ML-r2SCAN+rVV10 gives the (001) Nb2 Pt1 S6 surface [No. 1] a surface energy σ of 0.2 J/m^2.

ML-HSE06 + SOC gives the InP–Al$_{0.9375}$Ga$_{0.0625}$As$_{0.875}$P$_{0.125}$ heterointerface, coherently strained to (001)-oriented InP (remark: this method failed a lab check) a VBM of the first layer relative to the second layer of -0.1 eV.

ML-r2SCAN with HSE06 band edges gives W$_5$Si$_3$ in contact with Si (111), with segregated Se (remark: this method failed a lab check) an n-type Schottky barrier of 0.4 eV.

ML-DFT (r2SCAN) gives LaMgPd [P-62m] a resistivity ρ at 300 K of 68 micro-ohm cm.

ML-DFT (r2SCAN) gives the (11-21) Al4 C1 Ca2 Sn3 surface [No. 150] an E$_{vac}$ − E$_{VBM}$ of 4.2 eV.

ML-r2SCAN+U gives Cr2 Ho1 O8 Y1 [No. 119] a hole eff. mass of 5 m₀.

ML-DFT (r2SCAN) predicts that a-SiCOH (atomic ratio Si:C:O:H = 9:32:12:47, 1.895 g/cm3) (remark: a learned potential made the glass) has a low-frequency dielectric constant of 4.2.

ML-r2SCAN, averaged at 300 K, over all directions predicts that Be2 Ga3 Li3 S10 Zn2 [No. 33] has an average hole effective mass of 1.4 m₀.

ML-DFT (r2SCAN) predicts that Ge2Ru2O7 [P-421m] has a shear elastic modulus of 104 GPa.

ML-DFT (r2SCAN) gives bismuth dissolved at low concentration in body-centered cubic niobium a solution enthalpy referenced to the pure solute element of -0.1 eV.

ML-DFT (r2SCAN) predicts that a neutral Mg vacancy defect (VMg) in magnesium silicon nitride (MgSiN$_2$) [No. 33] (Mg-rich limit) has an energy of formation of 6.8 eV.

ML-DFT (r2SCAN) gives Y12HfSc3Ru4Rh3 [Pmm2] an intraband plasma frequency of 1.9 eV.

ML-DFT (r2SCAN) predicts that one aluminum and one cesium atom with their lattice sites swapped in cesium aluminate (CsAlO$_2$) [No. 166] (charge: 0) has a ΔE for site exchange of a nearby atom pair of 6.1 eV.

ML-r2SCAN+rVV10 and HSE06 predicts that F2 Mn1 P6 [No. 12] has an ε$_s$ of 9.

ML-DFT (r2SCAN) gives amorphous SiO2/HfO2 with an oxide layer of 75% Ti and 25% Ac (remark: a learned potential made the glass; this method failed a lab check; the HfO2 is largely crystalline) a ΔVt of -0.24 V.

an ML model of the study of adsorption in HSE06 (starting from r2SCAN's structures) predicts that the (001) Se1 W2 surface [No. 129] has a DFT-HSE06 adsorption energy of atomic hydrogen of 0.4 eV.